Surrogate-model predictions

Crystal; Space group; System; Functional; Remark; Result
tetragonal stannous oxide; -; Wᵢ diffusion, 1+ charge state; ML-r2SCAN meta-GGA; -; migration barrier 1.13 eV
alpha-Al2O3; R-3c; Be on Al's site next to Ca on Al's site; ML-predicted HSE06 hybrid DFT; -; E_bind for (Be_Al–Ca_Al) (q = 0) from Be_Al (q = 0) + Ca_Al (q = 0) (> 0 is attractive) 1.14 eV
monoclinic IGZO (InGaZnO₄); P2/m; pair made of N on the O site and Ti on the Ga site (N_O–Ti_Ga), long-range-ordered alloy; ML-HSE06 hybrid DFT; -; E_bind for (N_O–Ti_Ga) (q = +6) from N_O (q = +5) + Ti_Ga (q = +1) (> 0 is attractive) -1.74 eV
monoclinic zirconium oxide; -; pair made of Nb on the Zr site and Ta on the Zr site (Nb_Zr–Ta_Zr); estimated HSE06 hybrid DFT; shallow levels aren't counted; ε(+/0) − Ev 4.23 eV
3C-silicon carbide; -; Bi–vacancy pair moving on the C sublattice, 2- charge state; ML-estimated r2SCAN meta-GGA; -; migration barrier 4.61 eV
zinc-blende CdTe; F-43m; Hf on Cd's site next to Sc on Cd's site; ML-estimated HSE06 hybrid DFT; -; E_bind for (Hf_Cd–Sc_Cd) (q = +1) from Hf_Cd (q = 0) + Sc_Cd (q = +1) (> 0 is attractive) 0.09 eV
wurtzite beryllia; -; pair made of Fe on the Be site and P on the Be site (Fe_Be–P_Be); ML-predicted HSE06 hybrid DFT; shallow levels aren't counted; ε(2−/3−) − Ev 8.27 eV
w-aluminum nitride; -; pair made of Zn on the Al site and O in an interstitial position (Zn_Al–Oᵢ); ML-HSE06 hybrid DFT; -; E_bind for neutral pair from neutral constituents (> 0 is attractive) 0.65 eV
monoclinic HfO2; P21/c; Se on O's site next to Ti on Hf's site; estimated HSE06 hybrid DFT; shallow levels aren't counted; acceptor ionization energy (0/−) 3.83 eV
quartz-type germanium oxide; -; pair made of Cr in an interstitial position and H in an interstitial position (Crᵢ–Hᵢ); ML-predicted HSE06 hybrid DFT; shallow levels aren't counted; ε(2+/+) − Ev 2.43 eV
2H-molybdenum(IV) sulfide; P6₃/mmc; pair made of Ca on the Mo site and La on the Mo site (Ca_Mo–La_Mo); estimated HSE06 hybrid DFT; -; E_bind for (Ca_Mo–La_Mo) (q = -1) from Ca_Mo (q = 0) + La_Mo (q = -1) (> 0 is attractive) 1.03 eV
zinc-blende SiGe; F-43m; Sb on Ge's site next to interstitial Li, an ordered alloy; estimated HSE06 hybrid DFT; -; E_bind for (Sb_Ge–Liᵢ) (q = 0) from Sb_Ge (q = +1) + Liᵢ (q = +1) + 2 e⁻ (> 0 is attractive) 0.09 eV
α-quartz SiO2; P3221; Sn on Si's site next to Zn on Si's site; surrogate HSE06 hybrid DFT; -; E_bind for EF = Ev + Eg/2 (> 0 is attractive) 0.08 eV
bixbyite indium sesquioxide; -; pair made of Cl in an interstitial position and a native O interstitial (Clᵢ–Oᵢ); ML-estimated HSE06 hybrid DFT; -; E_bind for (Clᵢ–Oᵢ) (q = -1) from Clᵢ (q = +1) + Oᵢ (q = -2) (> 0 is attractive) 1.35 eV
WC-type tantalum mononitride; -; Mn–vacancy pair moving on the N sublattice; ML-estimated r2SCAN meta-GGA; -; migration barrier 4.81 eV
rhombohedral lanthanum aluminum oxide; -; Nᵢ diffusion, 1+ charge state; surrogate r2SCAN meta-GGA; -; migration barrier 1.84 eV
TiO2; I41/amd; Ga migration by the interstitial mechanism, anatase, charge +1; ML-HSE06 hybrid DFT; -; migration barrier 1.03 eV
HfZrO4; Pc; interstitial Cr next to interstitial Li, an ordered alloy; estimated HSE06 hybrid DFT; -; E_bind for Fermi level at the host's own trapped hole's level (> 0 is attractive) -0.9 eV
wurtzite GaN; P63mc; Mn on Ga's site next to Zn on Ga's site; ML-estimated HSE06 hybrid DFT; -; E_bind for EF = Ev + Eg/2 (> 0 is attractive) 0.2 eV
zinc-blende gallium(III) phosphide; -; Cᵢ diffusion, 1- charge state; ML-HSE06 hybrid DFT; -; migration barrier 1.09 eV
cubic indium(III) phosphide; F4̄3m; pair made of Zr on the In site and a vacant P site (Zr_In–Va_P); ML-estimated HSE06 hybrid DFT; -; E_bind for (Zr_In–Va_P) (q = +2) from Zr_In (q = +1) + Va_P (q = +1) (> 0 is attractive) -0.23 eV
diamond (carbon); -; pair made of a substitutional Si impurity and Na in an interstitial position (Si_C–Naᵢ); surrogate HSE06 hybrid DFT; -; E_bind for (Si_C–Naᵢ) (q = +1) from Si_C (q = 0) + Naᵢ (q = +1) (> 0 is attractive) -0.18 eV
periclase (magnesia); -; pair made of C on the O site and N on the O site (C_O–N_O); ML-HSE06 hybrid DFT; -; E_bind for neutral pair from neutral constituents (> 0 is attractive) 1.82 eV
cubic scandium(III) oxide; Ia3̄; pair made of C on the O site and K in an interstitial position (C_O–Kᵢ); estimated HSE06 hybrid DFT; -; E_bind for (C_O–Kᵢ) (q = 0) from C_O (q = -1) + Kᵢ (q = +1) (> 0 is attractive) 0.65 eV
zinc-blende GaAs; F-43m; Cl on As's site next to interstitial Cr; surrogate HSE06 hybrid DFT; -; E_bind for (Cl_As–Crᵢ) (q = 0) from Cl_As (q = 0) + Crᵢ (q = 0) (> 0 is attractive) 0.83 eV
diamond cubic silicon; -; pair made of a substitutional N impurity and Li in an interstitial position (N_Si–Liᵢ); ML-predicted HSE06 hybrid DFT; -; E_bind for neutral pair from neutral constituents (> 0 is attractive) 1.45 eV
hexagonal La2O3; P-3m1; Mg on La's site next to Mg on La's site; ML-HSE06 hybrid DFT; shallow levels aren't counted; Ec − ε(0/2−) 4.2 eV
CaF2; Fm-3m; Sn on Ca's site next to Te on F's site; surrogate HSE06 hybrid DFT; -; E_bind for neutral pair from neutral constituents (> 0 is attractive) 2.42 eV
ordered zinc-blende In₀.₅Ga₀.₅As; -; Coᵢ diffusion, 3+ charge state; ML-HSE06 hybrid DFT; -; migration barrier 0.8 eV
cuprite dicopper oxide; -; pair made of F on the O site and Sr on the Cu site (F_O–Sr_Cu); ML-estimated HSE06 hybrid DFT; -; E_bind for (F_O–Sr_Cu) (q = 0) from F_O (q = -1) + Sr_Cu (q = +1) (> 0 is attractive) 1.38 eV
zinc-blende ZnS; -; Coᵢ diffusion, 1+ charge state; ML-estimated r2SCAN meta-GGA; -; migration barrier 0.53 eV
cubic gallium antimonide; -; pair made of Mg on the Ga site and Cl in an interstitial position (Mg_Ga–Clᵢ); estimated HSE06 hybrid DFT; -; E_bind for EF = Ev + Eg/2 (> 0 is attractive) 0.57 eV